According to ML-HSE06 hybrid DFT, BiCoPdO₆ [P3̄1c] has an estimated band gap of 0.6 eV.

At the ML-r²SCAN+U+rVV10 level, Ca₂MnTl₂VBr₁₁ [Pm] shows a hole effective mass of 4 m_e.

According to ML-r2SCAN meta-GGA, a La₃Cd/HfO₂ stack, interfacial oxygen 2 nm⁻² (remark: a learned potential made the glass; this method failed a lab check) has an EWF of 3.3 eV.

According to an ML model of a dielectric-dependent hybrid+SOC, the YGa₀.₇₅Lu₀.₂₅O₃/SrTiO₃ heterojunction, coherently strained to (001)-oriented YAl₀.₂₅Lu₀.₇₅O₃ (remark: this method failed a lab check) has a conduction-band edge of SrTiO₃ above that of YGa₀.₇₅Lu₀.₂₅O₃ of -2.3 eV.

At the ML-r²SCAN+rVV10 with HSE06 band edges level, the Cr(110)/TeO₂(100) interface shows an electron barrier height of 1.8 eV.

According to ML-DD-RSH-CAM, an O vacancy (V_O) in LaYAl₄Ga₄O₁₃ [P4̄2m] (remark: further charges may be stable) has a (+1/0) CTL above the VBM of 2.1 eV.

According to ML-r2SCAN meta-GGA, O and Mg on each other's sites in MgO [R3m] (charge: 0) has an energy required to interchange two atoms on nearby lattice sites of 11.9 eV.

At the ML-r²SCAN+rVV10 level, the CuAu(101)/KBr(001) interface (remark: this method failed a lab check) shows an ideal work of separation (W_sep) of 0.4 J m-2.